These calculated values have been blurred a little, so none is exact.

Within the approximate r2SCAN approximation, the binding energy for C_O²⁺ + C_O²⁺ → (C_O–C_O)⁴⁺ (positive means attraction) for the C_O-C_O associate in cubic In2O3 (remark: a level of C_O–C_O may be missing) takes the value 3.03 eV.
For the change in electron Schottky barrier height for C for Si in the film (site 2, with 5 Ti and 2 Ge as neighbours) at a contact of amorphous Ti0.62(Si,Ge)0.38 on Si0.5Ge0.5, sample 1, the approximate r2SCAN (VASP, relaxed) value is -0.03 eV.
At the approximate r2SCAN level, the segregation energy normalised per defect for a Σ11(113) grain boundary in Mo with its tight atom taken out is about -2.9 eV.
According to approximate PBE0, the (2-/0) charge transition level above the VBM for La on Zr's site next to La on Zr's site in HfZrO4 (Pc, an ordered alloy) (remark: La_Zr–La_Zr(0) has rearranged away from the named sites; the host may rearrange around La_Zr–La_Zr(0)) equals about 1.86 eV.
For Ge on Ga's site next to S on O's site in β-Ga2O3 (C2/m), the binding energy for neutral defects (positive means attraction) at the approximate HSE06 level of theory is -0.31 eV.
The table lists the approximate r2SCAN bulk-to-interface segregation energy ΔE_seg (Si0.5Ge0.5 bulk reference) for Si0.5Ge0.5 on Ge(001) with a substitutional Sn impurity (Ge or Si site) at the interface (impurity sheet density 0.78×10¹⁴ cm⁻²) (remark: the alloy is an ordered stand-in) as about 0.01 eV.
The approximate dielectric-dependent hybrid + spin-orbit coupling number for the conduction band discontinuity ΔEc (positive if higher in K0.5Ag0.5Ta0.25Nb0.75O3) of a BaTiO3/K0.5Ag0.5Ta0.25Nb0.75O3 heterostructure (substrate: BaTiO3(001)) (remark: this method failed a lab check: barrier for electrons) is about -0.38 eV.
Our approximate r2SCAN+rVV10 with HSE06 band edges estimate of the valence band discontinuity ΔEv (positive if higher in Si2CN4) for Aea2 Si2CN4(100) on P213 RuSi(100) is about -2.23 eV.
We report the approximate dielectric-dependent hybrid + spin-orbit coupling valence band discontinuity ΔEv (positive if higher in Sr0.5Ca0.5ZrO3) for a SrxCa1−xZrO3 (x = 0.5)/SrSnO3 heterostructure (substrate: Sr0.5Ca0.5ZrO3(001)) as about 0.0 eV.
The approximate r2SCAN value of the (+/2+) charge transition level above the VBM for the La_Hf-La_Zr associate in ordered Hf0.5Zr0.5O2 (Pc, #7, alloy with ordered site occupancy) (remark: the host may rearrange around La_Hf–La_Zr(+2); the host may rearrange around La_Hf–La_Zr(+1)) is 0.04 eV.
Approximate HSE06 puts the bulk-to-interface segregation energy ΔE_seg (In0.25Ga0.75N bulk reference) for Al in place of Ga or In at the interface of In0.25Ga0.75N on GaN(0001) (2.85×10¹⁴ per cm²) at about -0.02 eV.
Checked the approximate r2SCAN+rVV10 work of separation for AgAlTe2(101) covered by Sb2Te(0001) (remark: this method failed a lab check: work of separation) and got 0.2 J/m^2.
If approximate r2SCAN is used for Ge in place of Al or Ga at the interface of Al0.25Ga0.75N on GaN(0001) (2.85×10¹⁴ per cm²), the resulting dopant energy in bulk Al0.25Ga0.75N relative to bulk GaN is 0.11 eV.
